Learned estimates of DFT results (not calculations)

a-HfO2 with a largely disordered BaNi metal gate by ML-DFT-r2SCAN (remark: a learned potential made the glass; this method failed a lab check) -> effective gate work function φ_m,eff 3.3 eV
a-Al2O3 with a Ni3Pt metal gate by ML-DFT-r2SCAN (remark: a learned potential made the glass; this method failed a lab check) -> effective gate work function φ_m,eff 4.7 eV
a-Al2O3 with a Cr3Ba metal gate by ML-DFT-r2SCAN (remark: a learned potential made the glass; this method failed a lab check) -> effective gate work function φ_m,eff 3.3 eV
a-HfSiO4 with a SbMg metal gate by ML-DFT-r2SCAN (remark: a learned potential made the glass; this method failed a lab check) -> effective gate work function φ_m,eff 3.8 eV
a-HfO2 with a crystalline Mo3NbC4 metal gate by ML-DFT-r2SCAN (remark: a learned potential made the glass; this method failed a lab check) -> effective gate work function φ_m,eff 4.3 eV
a-Al2O3 with an Al3Ta metal gate by ML-DFT-r2SCAN (remark: a learned potential made the glass; this method failed a lab check) -> effective gate work function φ_m,eff 3.7 eV
SbMn on amorphous ZrO2 by ML-DFT-r2SCAN (remark: a learned potential made the glass; this method failed a lab check) -> effective gate work function φ_m,eff 4.6 eV
a-HfO2 with a NbTa metal gate by ML-DFT-r2SCAN (remark: a learned potential made the glass; this method failed a lab check) -> effective gate work function φ_m,eff 3.7 eV
a-HfSiO4 with a ScZr metal gate by ML-DFT-r2SCAN (remark: a learned potential made the glass; this method failed a lab check) -> effective gate work function φ_m,eff 3.8 eV
a-ZrO2 with a crystalline Zr3MoN4 metal gate, with 2 O/nm² at the interface by ML-DFT-r2SCAN (remark: a learned potential made the glass; this method failed a lab check) -> effective gate work function φ_m,eff 3.8 eV
a-ZrO2 with a Zr metal gate, with 4.5 O/nm² at the interface by ML-DFT-r2SCAN (remark: a learned potential made the glass; this method failed a lab check) -> effective gate work function φ_m,eff 3.5 eV
a-HfO2 with an Os3Ta metal gate, with 7 O/nm² at the interface by ML-DFT-r2SCAN (remark: a learned potential made the glass; this method failed a lab check) -> effective gate work function φ_m,eff 4.8 eV
a-HfO2 with a V3Nb metal gate by ML-DFT-r2SCAN (remark: a learned potential made the glass; this method failed a lab check) -> effective gate work function φ_m,eff 3.7 eV
a-HfO2 with a ScTi metal gate, with 2 O/nm² at the interface by ML-DFT-r2SCAN (remark: a learned potential made the glass; this method failed a lab check) -> effective gate work function φ_m,eff 3.4 eV
a-HfO2 with a Rh3Lu metal gate by ML-DFT-r2SCAN (remark: a learned potential made the glass; this method failed a lab check) -> effective gate work function φ_m,eff 4.1 eV
a-Al2O3 with a Sc3Ti metal gate by ML-DFT-r2SCAN (remark: a learned potential made the glass; this method failed a lab check) -> effective gate work function φ_m,eff 3.4 eV
a-ZrO2 with a V3Al metal gate by ML-DFT-r2SCAN (remark: a learned potential made the glass; this method failed a lab check) -> effective gate work function φ_m,eff 3.9 eV
Hf3La on amorphous ZrO2 by ML-DFT-r2SCAN (remark: a learned potential made the glass; this method failed a lab check) -> effective gate work function φ_m,eff 3.6 eV
Cu3Tc on amorphous Al2O3 by ML-DFT-r2SCAN (remark: a learned potential made the glass; this method failed a lab check) -> effective gate work function φ_m,eff 4.1 eV
a-HfO2 with a Pd3Tc metal gate by ML-DFT-r2SCAN (remark: a learned potential made the glass; this method failed a lab check) -> effective gate work function φ_m,eff 4.6 eV
crystalline W3Pt on amorphous Al2O3 with 2 O/nm² between them by ML-DFT-r2SCAN (remark: a learned potential made the glass; this method failed a lab check) -> effective gate work function φ_m,eff 4.6 eV
a-ZrO2 with a largely disordered Al metal gate, with 7 O/nm² at the interface by ML-DFT-r2SCAN (remark: a learned potential made the glass; this method failed a lab check) -> effective gate work function φ_m,eff 3.5 eV
a-Al2O3 with a Tc3Cu metal gate, with 4.5 O/nm² at the interface by ML-DFT-r2SCAN (remark: a learned potential made the glass; this method failed a lab check) -> effective gate work function φ_m,eff 5.0 eV
W3Os on amorphous Al2O3 with 2 O/nm² between them by ML-DFT-r2SCAN (remark: a learned potential made the glass; this method failed a lab check) -> effective gate work function φ_m,eff 4.4 eV